Approximate values from a learned model for real and hypothetical materials (not calculations):

We ran ML-DFT-r2SCAN on LaHfPt2Ga2 (space group P-3m1, #164) and found that its calculated density is 11.8 g/cc.
We ran ML-r2SCAN+rVV10 shifted to the HSE06 gap on Na4AuGe2Te6 (space group C2) and found that its direct-transition absorption coefficient α(589 nm) is 12.5 per μm.